film of BiOI(001) [P4/nmm] on MgI2(0001) [P-3m1] / ML-r2SCAN+rVV10 with HSE06 band edges / valence band lineup (BiOI measured from MgI2): -0.3 eV
K2Pt2Sn [Immm] / ML-PBEsol + spin-orbit coupling / electron-phonon resistivity at 300 K: 26 μΩ cm
Ti5Sn2SeTe [P4/mmm] / ML-r2SCAN+rVV10 / unscreened plasma frequency: 2.5 eV
BaCa2La6O12 [P-6], evaluated at temperature T = 300 K / ML-r2SCAN / monoisotopic lattice thermal conductivity: 1.9 W/m·K
ZrZnHf2Sc3NbO16 [P-1] / ML-r2SCAN+rVV10 / formation enthalpy: -3.2 eV per atom
calcium dioxide [Immm] / ML-r2SCAN / effective mass of holes: 1.5 m₀
monolayer MoS2 on TiN(100) / ML-r2SCAN+rVV10 / unrelaxed work of adhesion: 0.8 J/m2
Al4GeS2O2 [Cmc21] / ML-GW (G0W0 from r2SCAN) / predicted energy band gap: 3.2 eV